Estimates, from a fitted model

For each compound: ML-estimated total thermal conductivity [W/mK]; ML-estimated θ_D [kelvin]
BiMnSO | 3.18, 210
HfP<sub>0.192</sub>N<sub>0.608</sub> | 12.3, 380
Cs<sub>3</sub>Nb<sub>9</sub>O<sub>32</sub>Re<sub>4</sub> | 1.99, 370
Cu3SnN7 (P21/m) | 4.46, 300
Ga4Cd11(PCl4)4 | 1.05, 190
CoLuNd<sub>2</sub>Cl<sub>2</sub>O<sub>5</sub> | 2.18, 320
BiCdSCl<sub>2</sub> | 0.60, 180
Tb3Al3Co2Re4O25 | 2.20, 400
K2YLuF8 | 2.74, 330
Ni<sub>3</sub>Zr<sub>3</sub>As<sub>4</sub> | 4.45, 380
monoclinic TiNa<sub>2</sub>O<sub>3</sub> (C2/c) | 3.02, 470
Co<sub>4</sub>NdP<sub>12</sub> | 7.8, 600
SbPd3OF7 | 1.49, 220
Ba<sub>0.87</sub>K<sub>0.13</sub>Fe<sub>2</sub>As<sub>2</sub> | 2.44, 280
Ba0.2Sr0.8SnO3 | 3.20, 520
Na<sub>2</sub>SnB<sub>2</sub>O<sub>6</sub> | 3.62, 470
orthorhombic Pd<sub>3</sub>La<sub>5</sub>N<sub>9</sub> (P2<sub>1</sub>2<sub>1</sub>2<sub>1</sub>) | 6.5, 370
Bi2Nb3Se2 | 2.58, 210
Ba2HoNbO6 (P21/c) | 2.77, 440
NaAl<sub>0.91</sub>In<sub>0.09</sub>Te<sub>2</sub> | 0.82, 180
Sc0.09Al0.91N | 12.1, 880
Sn0.3Ge0.7 | 7.8, 290
Tl<sub>2</sub>KSbSe<sub>3</sub> | 0.380, 120
Er2Cu3H14Se3O20 | 1.66, 360